ML estimates for materials that may not exist (not calculations).

ML-r2SCAN on a learned potential's paths predicts that vacancy-mediated Mg self-diffusion in BaLaMgSbO6 (Pc) (ion charge: 3, path: the easiest) has an E_mig of 3.13 eV. ML-r²SCAN predicts that a dilute Te solute in Re (P63/mmc) has a solution enthalpy referenced to the pure solute element of 2.73 eV.